These calculated values have been blurred a little, so none is exact.

According to approximate HSE06, the ε(+2/0) − Ev for the (F_{C} + Al_{Si}) complex in 4H-carborundum equals 1.15 eV.
The approximate r2SCAN number for the ε(+3/0) − Ev of the (V_{In} + W_{In}) complex in bixbyite diindium trioxide (remark: the host may rearrange around W_In–v_In(+3)) is -0.17 eV.
In approximate r2SCAN, the ε(0/-1) − Ev associated with the (Zn_{Al} + Y_{Al}) complex in aluminium nitride is about 0.8 eV.
In the approximate PBE0 description of the (Ti_{Hf} + S_{O}) complex in monoclinic hafnium(IV) oxide (remark: S_O–Ti_Hf(+6) may not be converged; the host may rearrange around S_O–Ti_Hf(+6)), the ε(+6/+4) − Ev is about 1.26 eV.
When the (Zr_{Al} + Cl_{O}) complex in alpha-aluminum(III) oxide (R-3c) (remark: Cl_O–Zr_Al(-1) has rearranged away from the named sites; the host may rearrange around Cl_O–Zr_Al(-1)) is treated with approximate r2SCAN, the ε(0/-1) − Ev is 6.49 eV.
If you need the ε(0/-1) − Ev for the (N_{O} + Mg_{Hf}) complex in polar orthorhombic hafnium(IV) oxide (Pca2_1) (remark: the host may rearrange around Mg_Hf–N_O(0); Mg_Hf–N_O(-1) has rearranged away from the named sites; the host may rearrange around Mg_Hf–N_O(-1)), approximate HSE06 gives about 2.26 eV.
Result for the (La_{Hf} + Al_{Hf}) complex in hafnium zirconate (Pc, chemically ordered alloy) (remark: the host may rearrange around Al_Hf–La_Hf(+1); the host may rearrange around Al_Hf–La_Hf(0)), approximate PBE0 level, ε(+1/0) − Ev: about 0.79 eV.
For the point defect H_{i} in aluminium arsenide, the approximate HSE06 ε(+1/-1) − Ev is about 0.71 eV.
Within approximate PBE0, the ε(+2/0) − Ev for the (V_{O} + Sn_{Hf}) complex in monoclinic hafnium(IV) oxide (P2_1/c) comes to about 3.7 eV.
Our approximate PBE0 estimate of the ε(0/-2) − Ev for Al on Zr's site next to N on O's site in monoclinic ZrO2 (P21/c) (remark: the host may rearrange around Al_Zr–N_O(0)) is about 2.80 eV.
In the approximate r2SCAN description of the (As_{Si} + Al_{Si}) complex in α-quartz silicon(IV) oxide (P3_221), the ε(+1/0) − Ev is about 0.2 eV.
